Neural-network predictions for known or invented materials.

When rubidium calcium niobate [P-42m] is calculated with ML-r2SCAN, the bulk over shear modulus is 2.30. We ran ML-r2SCAN on Sc4MoWO [Imm2] and found that its bulk over shear modulus is 2.08.